La/AlGaAs₂(001) by ML-r2SCAN => specific interfacial energy -3.35 J/m^2